A machine-learned model estimated all of the following values to approximate the stated functional; they are not calculations or measurements. Some random noise has been added.

The surrogate HSE06 data give the pair binding energy (energy of the isolated neutral defects minus that of the neutral pair) for a complex of the C-on-Ge substitution and one Nb atom in place of a host Si atom at nearest-neighbour separation in SiGe, ordered as zinc blende (the real alloy is random) as 1.5 eV.
As for the Ti interstitial in the interfacial region of Zr/Si(111) (remark: an idealized interface), the segregation energy per dopant atom with surrogate r2SCAN comes out at about -2.7 eV.
The value we adopt for the surrogate r2SCAN segregation energy of Te at a site normally held by Si at the plane of contact between amorphous Al2O3 and Si3Ge(001) (remark: an idealized interface; a learned potential made the glass) is -2.12 eV.
Note on an interstitial vanadium atom sitting between the ZrAs film and the Si(111) surface (remark: an idealized interface): segregation energy (final minus initial energy as the dopant leaves the semiconductor interior for the best interface site) with surrogate r2SCAN is -1.0 eV.
